Machine-learning estimates, not calculations

P42/mnm IrO2(110) on I4/m Ti4O5(100) was studied in ML-predicted r²SCAN+rVV10, where its work of separation equals 5.05 J/m². Within ML-predicted r²SCAN+rVV10, Pm-3m HoTl(100) on P-6m2 ZrTe(11-20) is found to have a work of separation of 2.09 J/m². Within ML-predicted r²SCAN+rVV10, I41/amd Sn(100) on C2/m CuAl(10-1) is found to have a work of separation of 1.57 J/m². Within ML-predicted r²SCAN+rVV10, Fm-3m Ir2P(110)/R-3m CuAlO2(01-12) (remark: this method failed a lab check: work of separation) is found to have a work of separation of 1.15 J/m². Pm-3m ScRh3(100)/P-6m2 GaSe(0001) was studied in ML-predicted r²SCAN+rVV10 (remark: this method failed a lab check: work of separation), where its work of separation equals 1.24 J/m². Within ML-predicted r²SCAN+rVV10, Pm-3m TmAu(110)/I4/mmm Nd2O2Te(103) (remark: this method failed a lab check: work of separation) is found to have a work of separation of 1.37 J/m². P-3m1 Ta2C(0001)/Im-3m Nb(111) was studied in ML-predicted r²SCAN+rVV10, where its work of separation equals 4.36 J/m². Pm-3m ScPt(111)/Pbcm PbO(100) was studied in ML-predicted r²SCAN+rVV10 (remark: this method failed a lab check: work of separation), where its work of separation equals 1.01 J/m². Fm-3m YSb(100)/Fm-3m Ag(110) was studied in ML-predicted r²SCAN+rVV10, where its work of separation equals 1.29 J/m². P6322 Ni3N(10-11)/P-3m1 Co2AlSi2(01-11) was studied in ML-predicted r²SCAN+rVV10, where its work of separation equals 4.12 J/m². Within ML-predicted r²SCAN+rVV10, R32 Ni3Se2(10-11)/Pm-3m NbO(100) is found to have a work of separation of 2.79 J/m². Within ML-predicted r²SCAN+rVV10, Pm-3m Ti3InN(100)/Fm-3m Pd(100) is found to have a work of separation of 4.44 J/m². Cmc21 WP2(010) on Pbcn AlTaO4(010) was studied in ML-predicted r²SCAN+rVV10 (remark: this method failed a lab check: work of separation), where its work of separation equals 0.46 J/m². Pnnm Zr2Se(100)/Fd-3m ZrMo2(110) was studied in ML-predicted r²SCAN+rVV10, where its work of separation equals 2.79 J/m². Fm-3m Pd(111) on P-3m1 BaMg2Bi2(0001) was studied in ML-predicted r²SCAN+rVV10 (remark: this method failed a lab check: work of separation), where its work of separation equals 2.32 J/m². Pm-3m BaMoO3(110)/Pnma SrHfO3(010) was studied in ML-predicted r²SCAN+rVV10 (remark: this method failed a lab check: work of separation), where its work of separation equals 1.61 J/m². Within ML-predicted r²SCAN+rVV10, I-42d SiO2(110)/P21/c LaVO4(001) is found to have a work of separation of 2.04 J/m². Within ML-predicted r²SCAN+rVV10, I4/m Hf5Te4(110)/I41/a CaWO4(001) (remark: this method failed a lab check: work of separation) is found to have a work of separation of 0.93 J/m². I4/mcm Ni2B(110) on Im-3m Fe(100) was studied in ML-predicted r²SCAN+rVV10, where its work of separation equals 3.92 J/m². Cmcm LaRh(010) on Pnma NiGe(101) was studied in ML-predicted r²SCAN+rVV10, where its work of separation equals 2.51 J/m². Fm-3m LaSe(100)/Fm-3m Ir(111) was studied in ML-predicted r²SCAN+rVV10, where its work of separation equals 2.81 J/m². Within ML-predicted r²SCAN+rVV10, I-42d ZnSnSb2(110)/Fm-3m PbSe(100) is found to have a work of separation of 0.56 J/m². Pn-3m Cu2O(111)/Pnma LaYO3(110) was studied in ML-predicted r²SCAN+rVV10, where its work of separation equals 1.37 J/m². Within ML-predicted r²SCAN+rVV10, I4/mmm NbPd3(001) on Fm-3m NdN(100) (remark: this method failed a lab check: work of separation) is found to have a work of separation of 2.52 J/m².